Machine-learning estimates, not calculations

According to ML-estimated DFT-HSE06, the Na-S pair (Na_i–S_As) in zincblende GaAs has a binding energy (positive if they attract) (Fermi level at the conduction band's bottom) of 0.04 eV.

At the surrogate DFT-HSE06 level, P on N's site next to S on N's site in wurtzite AlN [P63mc] shows a binding energy (positive if they attract) (P_N(0) + S_N(0) → P_N–S_N(0)) of 0.03 eV.